formula; symmetry; method; remark; highest phonon wavenumber at q = 0 (without LO–TO splitting) [1/cm]
HfBi2O4Se; P-6m2, #187; ML-r2SCAN; without LO-TO splitting; 595